{"compound": "O₈SrV₂Zr", "space_group": "C2/m, no. 12", "method": "ML-DFT (r2SCAN)", "remark": "without LO-TO splitting", "highest optical phonon frequency at Γ [cm-1]": 968}
{"compound": "Ag₁₂In₁₂Mg₄S₃₁Zn₃", "space_group": "P4/n, no. 85", "method": "ML-DFT (r2SCAN)", "remark": "without LO-TO splitting", "highest optical phonon frequency at Γ [cm-1]": 380}
{"compound": "Sr2GdYIrO10", "space_group": "R3m", "method": "ML-DFT (r2SCAN)", "remark": "without LO-TO splitting", "highest optical phonon frequency at Γ [cm-1]": 777}
{"compound": "H₄PdSr₂", "space_group": "Pnma, no. 62", "method": "ML-DFT (r2SCAN)", "remark": "without LO-TO splitting", "highest optical phonon frequency at Γ [cm-1]": 1489}
{"compound": "BaCu₂Ge", "space_group": "R3̄m, no. 166", "method": "ML-DFT (r2SCAN)", "remark": "without LO-TO splitting", "highest optical phonon frequency at Γ [cm-1]": 220}
{"compound": "LiO₄Re", "space_group": "Cmcm, no. 63", "method": "ML-r2SCANh", "remark": "without LO-TO splitting", "highest optical phonon frequency at Γ [cm-1]": 1034}
{"compound": "B₃Br₂ClF₁₂Ra₃", "space_group": "C2/m, no. 12", "method": "ML-DFT (r2SCAN)", "remark": "without LO-TO splitting", "highest optical phonon frequency at Γ [cm-1]": 1197}
{"compound": "Cu2As2O7", "space_group": "C2/m", "method": "ML-DFT (r2SCAN)", "remark": "without LO-TO splitting", "highest optical phonon frequency at Γ [cm-1]": 956}